Surrogate-model predictions

Fm-3m Mg2Sn(111) on P63/mmc LaSeF(0001); estimated r2SCAN+rVV10; work of separation: 0.9 J m⁻²
film of Yb (111) [Fm-3m] on Au (100) [Fm-3m]; estimated r2SCAN+rVV10; work of separation: 3 J m⁻²
film of PdCu3 (100) [Pm-3m] on Ca3VN3 (100) [Cmcm]; estimated r2SCAN+rVV10 (remark: this method failed a lab check: work of separation); work of separation: 1.3 J m⁻²
film of WC (10-11) [P-6m2] on BaAg2 (011) [Imma]; estimated r2SCAN+rVV10; work of separation: 1.8 J m⁻²
film of SrSn (001) [Cmcm] on CoGe (110) [C2/m]; estimated r2SCAN+rVV10; work of separation: 1.8 J m⁻²
film of Sn (110) [I4_1/amd] on Pd7Se4 (110) [P2_12_12]; estimated r2SCAN+rVV10; work of separation: 2.1 J m⁻²
film of BaSiO3 (001) [P2_12_12_1] on MgB9N (0001) [R-3m]; estimated r2SCAN+rVV10; work of separation: 1.3 J m⁻²
film of NaF (100) [Fm-3m] on Cu2CdSiS4 (110) [Pmn2_1]; estimated r2SCAN+rVV10; work of separation: 0.3 J m⁻²
P4/nmm TaMoN(001) on P63/mmc La(0001); estimated r2SCAN+rVV10; work of separation: 2.1 J m⁻²
film of LaCuO3 (10-14) [R-3c] on ScPtSb (110) [F-43m]; estimated r2SCAN+rVV10 (remark: this method failed a lab check: work of separation); work of separation: 3 J m⁻²
I4/m Nb21S8(110) on R-3 CaPdF6(01-12); estimated r2SCAN+rVV10 (remark: this method failed a lab check: work of separation); work of separation: 5.8 J m⁻²
P4/nmm SrTiN2(001) on F-43m TiCoSb(110); estimated r2SCAN+rVV10; work of separation: 0.8 J m⁻²
Ibam Ba2ZnSb2(110) on P42/mnm MgF2(110); estimated r2SCAN+rVV10; work of separation: 0.6 J m⁻²
film of PdSi (011) [Pnma] on HfW2 (100) [Fd-3m]; estimated r2SCAN+rVV10; work of separation: 4.6 J m⁻²
film of Cs2PbCl6 (111) [Fm-3m] on InN (0001)A [P6_3mc]; estimated r2SCAN+rVV10; work of separation: 1.3 J m⁻²
film of MoB2 (01-12) [R-3m] on Ag3Sn (001) [Pmmn]; estimated r2SCAN+rVV10; work of separation: 2.3 J m⁻²
Pm-3m ErMg(111) on Pm-3m NdZn(111); estimated r2SCAN+rVV10; work of separation: 2.7 J m⁻²
Pnma Ir2Si(001) on R-3m LiPb(10-11); estimated r2SCAN+rVV10; work of separation: 2.5 J m⁻²
film of NdAlO3 (11-20) [R-3c] on TiO2 (101) [I4_1/amd]; estimated r2SCAN+rVV10; work of separation: 1.3 J m⁻²
Cmcm TlI(010) on Pbcm CaNb2O4(011); estimated r2SCAN+rVV10; work of separation: 0.8 J m⁻²
film of CdZnTe2 (001) [P-4m2] [zincblende (100)] on Ba2PdF6 (100) [Cmce]; estimated r2SCAN+rVV10; work of separation: 0.9 J m⁻²
film of YMg (100) [Pm-3m] on BaSe (100) [Fm-3m]; estimated r2SCAN+rVV10 (remark: this method failed a lab check: work of separation); work of separation: 0.8 J m⁻²
film of SrF2 (111) [Fm-3m] on RbSmS2 (0001) [R-3m]; estimated r2SCAN+rVV10; work of separation: 0.1 J m⁻²
film of HfTe2 (0001) [P-3m1] on TaO2 (100) [P4_2/mnm]; estimated r2SCAN+rVV10; work of separation: 0.4 J m⁻²
film of Hf5Si3 (0001) [P6_3/mcm] on La2O2S (0001) [P-3m1]; estimated r2SCAN+rVV10 (remark: this method failed a lab check: work of separation); work of separation: 1.8 J m⁻²
Ir (001) bonded to ZrC (110) (rock salt structure); estimated r2SCAN+rVV10 (remark: this method has passed no lab check, and failed one on pairs that react); work of separation: 5.4 J m⁻²
film of Ti9Se2 (010) [Pbam] on GaN (110) [F-43m]; estimated r2SCAN+rVV10 (remark: this method failed a lab check: work of separation); work of separation: 2.2 J m⁻²
film of ScS (100) [Fm-3m] on Y3TaO7 (010) [C222_1]; estimated r2SCAN+rVV10 (remark: this method failed a lab check: work of separation); work of separation: 0.9 J m⁻²
film of Cr3C2 (001) [Pnma] on MnPt (001) [P4/mmm]; estimated r2SCAN+rVV10; work of separation: 4.8 J m⁻²
film of NbAu2 (10-11) [P6/mmm] on Nb3B4 (101) [Immm]; estimated r2SCAN+rVV10; work of separation: 4.2 J m⁻²
film of Hf3Al3C5 (0001) [P6_3/mmc] on Ag2BaS2 (0001) [P-3m1]; estimated r2SCAN+rVV10 (remark: this method failed a lab check: work of separation); work of separation: 1.5 J m⁻²
I4/mcm Ba3TiS5(001) on Fm-3m AgBr(100); estimated r2SCAN+rVV10; work of separation: 0.8 J m⁻²